* amorphous Sb0.56As0.44: ML-HSE06 hybrid DFT (remark: a learned potential made the glass) predicted E_gap (excl. tail states) 1.29 eV